Calculated results with some random noise added

| Crystal | Space group | Case | Method | Remark | Result |
|---|---|---|---|---|---|
| beta-Si3N4 | P63/m | complex of carbon on the silicon site and titanium in place of one silicon atom | approximate HSE06 | - | binding energy (positive if they attract) (C_Si(+1) + Ti_Si(0) → C_Si–Ti_Si(+1)) 0.98 eV |
| wurtzite ZnO | - | Ag_Zn-Zn_i pair | approximate HSE06 | - | pair binding energy at total charge +1 2.3 eV |
| cubic Y2O3 | Ia-3 | nearest-neighbor pair of a H_i interstitial and Si on the Y site | approximate HSE06 | - | neutral-state association energy 3.38 eV |
| SiGe, ordered as zinc blende (the real alloy is random) | - | one C atom in place of a host Si atom as a nearest neighbour of the As-on-Si substitution | approximate HSE06 | As_Si–C_Si(+1) can rearrange into a lower defect; C_Si(0) can rearrange into a lower defect | binding energy (positive if they attract) (Fermi level at the conduction band's bottom) -0.01 eV |
| InGaZnO4 | P2/m | Al_Zn-Al_Zn pair, an ordered alloy | approximate HSE06 | - | binding energy (positive if they attract) (Fermi level at the conduction band's bottom) -0.63 eV |
| wurtzite AlN | P63mc | substitutional S on the N site and N at an interstitial site on neighbouring sites | approximate HSE06 | the host may rearrange around S_N–N_i(-2) | location of ε(0/-2) above the valence band edge 4.53 eV |
| HfO2 | P21/c | Si migration by the vacancy mechanism, monoclinic, on Hf's site, paired with a vacancy of Hf, charge -4 | approximate r2SCAN | - | energy barrier for diffusion (excluding formation) (along [1 -1 -1]) 4.94 eV |
| α-Al2O3 | - | 1NN complex of C at a site normally held by Al with the Ge-on-Al substitution | approximate HSE06 | C_Al–Ge_Al(-6) has rearranged away from the named sites; some electrons of C_Al–Ge_Al(-6) may be the host's own; C_Al–Ge_Al(-6) may not be converged; the host may rearrange around C_Al(-3); some electrons of Ge_Al(-3) may be the host's own | complex binding energy with E_F at the conduction band's bottom 1.7 eV |
| silicon | - | Bi_Si-Zn_Si pair | approximate HSE06 | - | binding energy (positive if they attract) (between neutral defects) 1.75 eV |
| diamond | - | Mg_C-V_C complex | approximate HSE06 | Mg_C–v_C(-3) may not be converged | binding energy (positive if they attract) (Mg_C(-2) + v_C(-1) → Mg_C–v_C(-3)) 6.57 eV |
| monoclinic ZrO2 | P21/c | single La atom replacing Zr immediately neighbouring Sr at a site normally held by Zr | approximate HSE06 | the host may rearrange around La_Zr–Sr_Zr(-1); the host may rearrange around Sr_Zr(0) | binding energy of the complex formed via La_Zr(-1) + Sr_Zr(0) → La_Zr–Sr_Zr(-1) 0.65 eV |
| 4H-SiC | - | nearest-neighbor pair of a V_Si vacancy and Mg substituting for Si | approximate HSE06 | Mg_Si–v_Si(0) can rearrange into a lower defect; Mg_Si–v_Si can rearrange into a lower defect | position of the +1/0 level above the VBM 0.14 eV |
| zinc-blende GaSb | - | Zn occupying one Ga site next to Si on the Sb sublattice | approximate HSE06 | - | binding energy evaluated at the valence band's top -0.51 eV |
| SnO | P4/nmm | interstitial Ta atom carrying total charge +2, tetragonal, unpaired electrons: 1 | approximate r2SCAN | r2SCAN's barrier changed by +0.33 eV from the smaller supercell to the larger, so it may not be converged in the cell's size; In r2SCAN a form with the displaced host atom further from the guest, or the host further rearranged, lies up to 0.5 eV below the lowest compact form | rate-limiting migration barrier (within the (0 0 1) plane) 2.18 eV |
| sinoite (Si2N2O) | - | Al on Si's site next to a vacancy of O | approximate HSE06 | - | transition level for +1/-1 relative to the VBM 1.86 eV |
| α-quartz SiO2 | P3221 | one Ge atom in place of a host Si atom directly beside the O_i defect | approximate HSE06 | - | +1/0 ionization level above the VBM 1.71 eV |
| GeO2 | P42/mnm | +3 state of interstitially diffusing As, rutile | approximate r2SCAN | - | migration energy (along [0 1 0]) 2.18 eV |
| bixbyite In2O3 | - | C on O's site next to N on O's site | approximate HSE06 | - | binding energy (positive if they attract) (between neutral defects) 4.21 eV |
| β-Ga2O3 | C2/m | first-neighbour pair formed by a single Ge atom replacing Ga and one Cl atom in place of a host O atom | approximate HSE06 | - | binding energy of the neutral pair 0.65 eV |
| hafnon, HfSiO4 | - | La at a Hf site | approximate HSE06 | - | transition level above valence band (0/-1) 0.16 eV |
| CdTe | - | Al on Cd moving with a neighbouring V_Cd in the -1 charge state, zinc-blende | approximate HSE06 | - | migration barrier (in all three dimensions) 1.58 eV |
| BN | P63/mmc | interstitial Ni diffusion, hexagonal, charge 0 | approximate HSE06 | - | kinetic barrier to long-range diffusion (within the (0 0 1) plane) 0.34 eV |
| diamond-cubic germanium | - | migration of the vanadium interstitial, q = +2, unpaired electrons: 3 | approximate HSE06 hybrid DFT | - | migration barrier (in all three dimensions) 0.83 eV |
| Hf0.5Zr0.5O2 in hafnia's polar orthorhombic form, with Hf and Zr in alternate (001) planes | - | complex of a Mg_Hf substitution and a missing O atom | approximate HSE06 | - | binding energy (positive if they attract) (Mg_Hf(-2) + v_O(-2) → Mg_Hf–v_O(-4)) -0.64 eV |